Output of a DFT surrogate for real and hypothetical materials (not calculations):

1. AlCa2GaPt4 in P-3m1, trigonal: ML-r²SCAN crystal binding energy relative to isolated atoms 5.1 eV/atom
2. K3Na3Cu2Sn6O20 in P4/mmm: ML-r²SCAN crystal binding energy relative to isolated atoms 4.2 eV/atom
3. CrSi6Ti2 in Pmma, orthorhombic: ML-r²SCAN crystal binding energy relative to isolated atoms 4.9 eV/atom
4. CdCrSe3Sn in P6/mmm, hexagonal: ML-r²SCAN crystal binding energy relative to isolated atoms 3.1 eV/atom